Rough figures, taken from calculations and perturbed at random.

Approximate r2SCAN+rVV10 with HSE06 band edges | 1L-antimonene/1L-bismuth telluroiodide (remark: unreliable, as it has next to no gap) | barrier height for electrons going from BiTeI to antimonene | about 1.8 eV
For reference, the approximate HSE06 E_CBM - E(+/2+) for Al on Zr's site next to La on Hf's site in HfZrO4 (Pc, an ordered alloy) (remark: the host may rearrange around Al_Zr–La_Hf(+2); the host may rearrange around Al_Zr–La_Hf(+1)) is 4.67 eV.
In this work, the association energy (neutral defects, > 0 is attractive) for a substitutional silicon impurity at the aluminum site adjacent to an aluminum vacancy defect in theta-Al2O3 (remark: the host may rearrange around Si_Al–v_Al(0)) at the approximate HSE06 level is 5.8 eV.
The interfacial segregation energy relative to bulk Si0.5Ge0.5 that approximate r2SCAN assigns to Cl as an interstitial at the interface of Si0.5Ge0.5 on Si(111) (0.65×10¹⁴ per cm²) (remark: the alloy is an ordered stand-in) is about 0.09 eV.
System: 1L-Mo0.25W0.75S2/1L-molybdenum ditelluride (remark: this method failed a lab check: barrier for holes); functional: approximate r2SCAN+rVV10 with HSE06 band edges; barrier height for holes going from MoTe2 to Mo0.25W0.75S2: about 1.2 eV.
Within the approximate HSE06 approximation, the association energy ((Mg(Hf)-F(i))[3-] formed from Mg(Hf)[2-] + F(i)[-], > 0 is attractive) for a substitutional magnesium impurity at the hafnium site adjacent to a fluorine interstitial in baddeleyite-type HfO2 (remark: Mg_Hf–F_i can rearrange into a lower defect; F_i can rearrange into a lower defect) takes the value about -0.4 eV.
For the association energy (neutral defects, > 0 is attractive) for F on O's site next to a vacancy of O in HfSiO4 (I41/amd), the approximate HSE06 value is 0.77 eV.
The short answer is that the approximate HSE06 interfacial segregation energy relative to bulk In0.5Ga0.5As for Te_As or Te_P at the In0.5Ga0.5As/InP(001) interface (1.43 × 10¹⁴ atoms per square centimeter) is about 0.0 eV.
For the barrier height for holes going from Ca4Al6O13 to Ba2PdF6 of a sodalite-type tetracalcium trialuminate (100)/orthorhombic Ba2PdF6(100) heterostructure, approximate r2SCAN+rVV10 with HSE06 band edges yields 0.7 eV.
